Estimates, from a fitted model

For each compound: ML-estimated bandgap [eV]; ML-estimated highest phonon frequency [cm⁻¹]; ML-estimated Young's modulus [GPa]; ML-estimated Debye temperature [K]; ML-estimated formation enthalpy per atom [eV/atom]
TeO 2.18 530 58 221 -0.8
Nb2K3S11Br 1.99 500 26.0 212 -1.0
Pr2O2CN2 4.05 1900 73 291 -2.3
R-3c Ga2Se3O12 4.60 980 85 383 -1.2
P2_12_12_1 ZnRb2Ge3Se8 2.24 320 28.5 172 -0.72
Bi7O5F2.75Cl8.25 3.34 580 58 196 -1.5
Ba0.6Sr0.4BrI 5.13 150 29.5 152 -2.3
Tl2GeAs2S6 1.98 410 30.5 180 -0.32
HfLu3Cu9Se10 1.11 240 76 230 -0.9
BaNi0.95Mo0.05S2 0.61 370 67 296 -1.4
Zn0.35Cd2.65P2 0.79 310 67 233 -0.22
Lu0.9985Gd0.0015AlS3 3.40 460 75 277 -1.8
Ga0.8Al0.2Tl2P2O7 4.16 1200 55 270 -2.2
Zr0.7Ti0.3S2 1.16 360 62 287 -1.7
Ta2Rb3SiSe11 1.66 430 23.9 150 -0.9
Fm-3m Rb2TeF6 4.84 540 23.8 183 -2.6
GeIn2Se4 1.44 250 43.2 192 -0.50
Al2Mn2O7 2.23 780 284 745 -2.5
AgY2KS4 2.48 300 72 275 -1.9
Na0.4Li1.6PtI6 1.24 250 19.6 128 -0.69
LaY3Se0.6S5.4 2.35 340 85 296 -2.4
Ga4HgP4Se 1.74 390 107 323 -0.47
Na6Ta2.13Nb1.87O22 3.57 980 57 320 -1.9
In0.08Y0.92NbO4 4.51 820 165 470 -3.4
InKLi2Cl6 4.82 360 23.6 216 -1.8
CuAlGe2Se6 1.87 390 50 224 -0.55
Ga2S2.85O0.15 3.10 510 65 310 -1.0
R-3 CoSe3Si 1.26 530 56 229 -0.49
Cs0.05Rb0.95SnI3 1.57 110 18.0 115 -1.0
Ga5V2HO13 3.44 1500 150 493 -2.2
Sn0.47Ge0.53Se 0.95 220 41.4 197 -0.38
Na1.99Li0.01TeWO6 3.92 930 61 293 -1.9